Estimated by a model fitted to DFT

- P6/mmm YSi2(10-10) on I-42d CuGaTe2(110): ML-estimated r2SCAN+rVV10 (remark: this method failed a lab check: work of separation) separation work 0.8 J/m^2
- orthorhombic CsS(101) covered by MoSi2-type TaNi2(001): ML-estimated r2SCAN+rVV10 (remark: this method failed a lab check: work of separation) separation work 2.2 J/m^2
- CsCl-type NdCd(110) covered by tetragonal YB4(100): ML-estimated r2SCAN+rVV10 separation work 2.5 J/m^2
- antifluorite Ir2P(110) covered by cubic HfW2(110): ML-estimated r2SCAN+rVV10 separation work 5.7 J/m^2
- P4/mmm CoPt(001) on P6/mmm ZrB2(0001): ML-estimated r2SCAN+rVV10 separation work 5.6 J/m^2
- P6/mmm LaZn5(11-21) on Fm-3m Al(111): ML-estimated r2SCAN+rVV10 separation work 2 J/m^2
- cubic HfN(100) covered by orthorhombic MoP2(010): ML-estimated r2SCAN+rVV10 separation work 2.1 J/m^2
- tetragonal NaMgAs(101) covered by B2 HoRh(110): ML-estimated r2SCAN+rVV10 (remark: this method failed a lab check: work of separation) separation work 1.1 J/m^2
- GaSe(0001) [P63/mmc] covered by rhombohedral CsICl2(01-12): ML-estimated r2SCAN+rVV10 separation work 0.2 J/m^2
- WC-type ZrTe(11-20) covered by trigonal Sc2C(01-11): ML-estimated r2SCAN+rVV10 separation work 1.6 J/m^2
- P4/mcc NbTe4(110) on I41/a BaAu2O4(112): ML-estimated r2SCAN+rVV10 (remark: this method failed a lab check: work of separation) separation work 1.5 J/m^2
- fcc Au(110) covered by cubic YB6(110): ML-estimated r2SCAN+rVV10 separation work 2.8 J/m^2
- orthorhombic Pt2Ge3(100) covered by bcc Li(100): ML-estimated r2SCAN+rVV10 separation work 2.4 J/m^2
- hexagonal LaZn5(11-21) covered by cubic FeCo(110): ML-estimated r2SCAN+rVV10 separation work 3.1 J/m^2
- orthorhombic Y3Ge5(001) covered by cubic HoTl(110): ML-estimated r2SCAN+rVV10 separation work 1.8 J/m^2
- Fm-3m Al(110) on R-3m RbLaSe2(10-14): ML-estimated r2SCAN+rVV10 (remark: this method failed a lab check: work of separation) separation work 0.5 J/m^2
- La(001) on C(111) (diamond structure): ML-estimated r2SCAN+rVV10 (remark: this method failed its lab check) ideal work of separation (W_sep) 1.7 J/m^2
- cubic PbS(100) covered by tetragonal TmOI(001): ML-estimated r2SCAN+rVV10 separation work 0.3 J/m^2
- tetragonal CaO2(001) covered by wurtz-stannite Cu2CdSiSe4(010): ML-estimated r2SCAN+rVV10 separation work 0.3 J/m^2
- Fm-3m ThP(100) on P63/mmc Hf(0001): ML-estimated r2SCAN+rVV10 separation work 2.6 J/m^2
- Pd(001)–Mo-terminated Mo3Si(001) interface: ML-estimated r2SCAN+rVV10 (remark: this method has passed no lab check, and failed one on pairs that react) ideal work of separation (W_sep) 4.4 J/m^2
- orthorhombic YAlO3(110) covered by rhombohedral ZnTiO3(0001): ML-estimated r2SCAN+rVV10 separation work 1.8 J/m^2
- CuAu(101)–La2SiO5(−101) interface: ML-estimated r2SCAN+rVV10 (remark: this method failed a lab check: a work of adhesion's change between two substrates) ideal work of separation (W_sep) 0.9 J/m^2
- orthorhombic La3TaO7(100) covered by cubic LaSn3(100): ML-estimated r2SCAN+rVV10 (remark: this method failed a lab check: work of separation) separation work 1.1 J/m^2
- C2/c Nb2O5(100) on I4/mmm Li2CN2(101): ML-estimated r2SCAN+rVV10 separation work 0.8 J/m^2
- orthorhombic AlGaN2(010) [wurtzite (10-10)] covered by rhombohedral CuInO2(01-12): ML-estimated r2SCAN+rVV10 separation work 1.4 J/m^2
- cubic Pd16S7(110) covered by trigonal Ti2O(0001): ML-estimated r2SCAN+rVV10 separation work 4.8 J/m^2
- orthorhombic CoAsS(010) covered by cubic TlBr(100): ML-estimated r2SCAN+rVV10 separation work 0.4 J/m^2
- orthorhombic Sr2PdO3(001) covered by cubic NiAl(110): ML-estimated r2SCAN+rVV10 (remark: this method failed a lab check: work of separation) separation work 1.4 J/m^2
- cubic Pd3Sn(100) covered by hexagonal TiB2(10-12): ML-estimated r2SCAN+rVV10 separation work 4.2 J/m^2
- Pt(111)–B-terminated HfB2(0001) interface: ML-estimated r2SCAN+rVV10 (remark: this method has passed no lab check, and failed one on pairs that react) ideal work of separation (W_sep) 4.5 J/m^2
- chalcopyrite ZnSnSb2(110) covered by β′-NbRu(101): ML-estimated r2SCAN+rVV10 (remark: this method failed a lab check: work of separation) separation work 2.4 J/m^2